Estimates from a network trained on simulations for real and hypothetical materials.

Crystal, Space group, Case, Method, Electron effective mass [m_e]
Cs2Rb2SSe, P4mm, -, ML-r2SCAN+rVV10, 0.34
Na2CuGe2O6, R3m, -, ML-r2SCAN, 5.9
YAg3Cl6, C2/m, carriers: electrons, "ML-HSE06 without spin-orbit coupling, over all directions", 0.43
K2YScMn2S6, Cm, -, ML-r2SCAN+rVV10, 1.46
RaTiO3, Amm2, -, ML-r2SCAN, 1.21
Na3Li3BeO4, P6_3mc, -, "ML-r2SCAN, without spin-orbit coupling, over all directions", 0.52
BaSrY2Zn2F14, P-1, -, ML-r2SCAN, 0.62
La3Hf2O4N3, Imm2, -, ML-r2SCAN, 0.73
LaBi3Se6, P21/m, -, ML-r2SCAN+rVV10, 0.56
Zn4MnO5, R3m, -, ML-r2SCAN+U, 0.222
CsDyZnTe3, Cmcm, -, ML-r2SCAN+rVV10, 0.51
LaAsO4, Pm, -, ML-r2SCAN, 0.63
Sb2FeGaS6, P1, -, ML-r2SCAN+U, 7.8
Ba3SbP, Cmcm, -, ML-r2SCAN+rVV10, 0.43
BiTiNbO6, C2, -, ML-r2SCAN+U, 1.73
KTlBiF6, Pmmm, -, ML-r2SCAN, 1.87
FrTl3Cl4, Cmmm, -, ML-r2SCAN+rVV10, 0.44
Hf8Si3GeO24, P4mm, -, ML-r2SCAN, 1.33
KAgZrS3, C2/c, -, ML-r2SCAN+rVV10, 1.13
C5H8AgIN2, C2/m, -, ML-r2SCAN+rVV10, 2.03
Te13H10ClNO, P-1, -, ML-r2SCAN+rVV10, 0.60
HfHg3Ge3P6O26, P1, -, ML-r2SCAN, 0.56
ScAl7N8, Pm, -, ML-r2SCAN+rVV10, 0.38
TlAlSiO4, P2_1/c, -, ML-r2SCAN+rVV10, 0.80
C18H16CdN14O2, P-1, -, ML-r2SCAN+U, 9.5
Cs2MoO4, C2/m, -, ML-r2SCAN, 3.0
BiSnSbO6, P-31c, -, ML-r2SCAN, 0.45
BaAgAuS2, Cmme, -, ML-r2SCAN, 0.44
Ca6Mn2VO10, P-1, -, ML-r2SCAN+U+rVV10, 7.2
La2AgCuO2Se2, P4bm, -, "ML-HSE06 with spin-orbit coupling where it matters, over all directions", 0.34
K4SnO4, P-1, -, ML-r2SCAN, 0.48
Ba2Zn2As2O, P63/mmc, -, ML-r2SCAN, 0.162